Formula, Space group, Method, Estimated band gap [eV]
Y₂GaP₃, Imm2, ML-HSE06, 0.00
cadmium metaborate (CdB₂O₄), P6₃, ML-HSE06, 5.29
Zr₂GeO₆, P2₁/c, ML-DD-RSH-CAM with spin-orbit coupling, 6.81
NiSnF₆, R-3, ML-HSE06, 5.47